Output of a DFT surrogate for possibly hypothetical materials:

When a PtGa2/α-Ga2O3 (11-20) Schottky contact is calculated with ML-r2SCAN, the interfacial energy per unit area (γ_int) is 1.2 J/m².
We ran ML-r2SCAN on Tm on InAlAs2(001) and found that its interfacial energy per unit area (γ_int) is -2.9 J/m².
When a Ho/c-BN (001) Schottky contact is calculated with ML-r2SCAN, the interfacial energy per unit area (γ_int) is 0.8 J/m².
We ran ML-r2SCAN on Ni2In on GaAs(001) and found that its interfacial energy per unit area (γ_int) is 0.4 J/m².
When a NiGa/GaN (000-1) Schottky contact is calculated with ML-r2SCAN, the interfacial energy per unit area (γ_int) is 1.4 J/m².
When a RhSi/O-terminated diamond (110) Schottky contact is calculated with ML-r2SCAN, the interfacial energy per unit area (γ_int) is -0.5 J/m².
When a MoP/AlGaN2 (0001) Schottky contact is calculated with ML-r2SCAN, the interfacial energy per unit area (γ_int) is 1.4 J/m².
We ran ML-r2SCAN on a Ho/Ga2AsP (110) Schottky contact and found that its interfacial energy per unit area (γ_int) is -3.3 J/m².
We ran ML-r2SCAN on VB on BeTe(001) and found that its interfacial energy per unit area (γ_int) is 2.6 J/m².
When a Sr/Ga2AsSb (001) Schottky contact is calculated with ML-r2SCAN, the interfacial energy per unit area (γ_int) is -2.8 J/m².
When a PdSn3/InP (110) Schottky contact is calculated with ML-r2SCAN, the interfacial energy per unit area (γ_int) is 0.6 J/m².
When Eu on Ge(110) is calculated with ML-r2SCAN, the interfacial energy per unit area (γ_int) is -2.1 J/m².
When a NiAs2/InGaP2 (110) Schottky contact is calculated with ML-r2SCAN, the interfacial energy per unit area (γ_int) is 0.9 J/m².
When a NiAs/BP (110) Schottky contact is calculated with ML-r2SCAN, the interfacial energy per unit area (γ_int) is 1.6 J/m².
When a Ta2Co/CdS (0001) Schottky contact is calculated with ML-r2SCAN, the interfacial energy per unit area (γ_int) is 0.2 J/m².
When a Ti3AlC2/AlP (110) Schottky contact is calculated with ML-r2SCAN, the interfacial energy per unit area (γ_int) is -0.4 J/m².